Calculated results with some random noise added

According to approximate HSE06, the 1NN complex of one Ge atom in place of a host Zr atom with Nb at a site normally held by Zr in baddeleyite (ZrO2) has a CBM-referenced depth of ε(+2/+1) of 4.95 eV.
At the approximate HSE06 level, the Al_Hf-Sc_Hf complex in baddeleyite-type HfO2 (remark: the host may rearrange around Al_Hf–Sc_Hf(0)) shows a distance of the 0/-2 level below the conduction band of 3.9 eV.
At the approximate HSE06 level, a nearest-neighbor pair of a copper interstitial and carbon at a silicon site in silicon (remark: the host may rearrange around C_Si–Cu_i(-1)) shows a distance of the +1/-1 level below the conduction band of -0.52 eV.